Properties predicted by machine learning for known or invented materials:

Calculations on MnGa₁₂O₁₉ (manganese gallium oxide) (P6₃/mmc) with ML-HSE06 hybrid DFT yield an optical index n of 1.89.
Calculations on Cu₂MgF₆ (copper magnesium fluoride) (P3̄) with ML-r2SCAN+U and HSE06 yield an optical index n of 1.508.
Calculations on Cs₂Rb₂As₃P₃ (P2₁/m) with ML-HSE06 hybrid DFT yield an optical index n of 2.25.
With ML-r2SCAN meta-GGA, we obtain for Ag3CeF7 (Cm) an optical index n of 1.95.
With ML-r2SCAN meta-GGA, we obtain for MgCdZnO3 (Cc) an optical index n of 2.00.
Calculations on BaSr2MgSi2O8 (P-3m1) with ML-HSE06 hybrid DFT yield an optical index n of 1.75.
Calculations on HgCl2 (P42/nmc) with ML-HSE06 hybrid DFT yield an optical index n of 1.91.
Calculations on CsAsSe₃ (C2/m) with ML-HSE06 hybrid DFT yield an optical index n of 2.33.
With ML-r2SCANh, of the electrons alone, at long wavelengths, we obtain for MgHgS2 (I-42d) an optical index n of 2.28.
With ML-r2SCAN meta-GGA, we obtain for C₂₈H₃₆N₂ (P1̄) an optical index n of 1.69.
Calculations on HoMn₄W₈O₂₂ (holmium manganese tungsten oxide) (Pmc2₁) with ML-r2SCAN+U and HSE06 yield an optical index n of 2.42.
With ML-r2SCAN+U and HSE06, we obtain for double perovskite Dy₂NiMnO₆ an optical index n of 2.30.